# Estimates from a network trained on simulations for materials that may not exist (not simulated directly)

IrZnCu2O6 (space group R3) was studied in ML-r2SCAN, where its spacing of the two lowest conduction bands in the spin channel of the CBM equals 0.11 eV. Within ML-r2SCAN+U, barium nickel fluoride (BaNiF4) (space group I41/amd) is found to have a spacing of the two lowest conduction bands in the spin channel of the CBM of 0.03 eV. Within ML-r2SCAN+U, Mo2ZnLa3Cs2F16 (space group P-1) is found to have a spacing of the two lowest conduction bands in the spin channel of the CBM of 0.11 eV. Within ML-r2SCAN+rVV10, CuKRbCl4 (space group P21/m) is found to have a spacing of the two lowest conduction bands in the spin channel of the CBM of 0.01 eV. Within ML-r2SCAN+U, NiRaF4 (space group Cmc21) is found to have a spacing of the two lowest conduction bands in the spin channel of the CBM of 0.01 eV. Within ML-r2SCAN+rVV10, C14H9MnO7 (space group P-1) is found to have a spacing of the two lowest conduction bands in the spin channel of the CBM of 0.01 eV. Within ML-r2SCAN+U, UGa2Cl6 (space group P21/c) is found to have a spacing of the two lowest conduction bands in the spin channel of the CBM of 0.00 eV. Ce3Si2O8Cl (space group C2/c) was studied in ML-r2SCAN, where its spacing of the two lowest conduction bands in the spin channel of the CBM equals 0.00 eV. lanthanum vanadite (LaVO3) (space group P-1) was studied in ML-r2SCAN+U, where its spacing of the two lowest conduction bands in the spin channel of the CBM equals 0.04 eV. Within ML-r2SCAN+U, Ni4CoV6Nb2O25 (space group P1) is found to have a spacing of the two lowest conduction bands in the spin channel of the CBM of 0.04 eV. Mn2CaSrCl8 (space group P-1) was studied in ML-r2SCAN+U+rVV10, where its spacing of the two lowest conduction bands in the spin channel of the CBM equals 0.07 eV. Within ML-r2SCAN+U, RuZn6Ti2SrO13 (space group C2/c) is found to have a spacing of the two lowest conduction bands in the spin channel of the CBM of 0.02 eV. Within ML-r2SCAN, Fe5HfF12 (space group P-1) is found to have a spacing of the two lowest conduction bands in the spin channel of the CBM of 0.06 eV. SrCo2As2O8 (space group P21/c) was studied in ML-r2SCAN+U, where its spacing of the two lowest conduction bands in the spin channel of the CBM equals 0.33 eV. Co6SbAs2Br3O12 (space group C2) was studied in ML-r2SCAN+U, where its spacing of the two lowest conduction bands in the spin channel of the CBM equals 0.15 eV. Within ML-r2SCAN+U, Ba2LaMoO6 (space group P21/c) is found to have a spacing of the two lowest conduction bands in the spin channel of the CBM of 0.03 eV.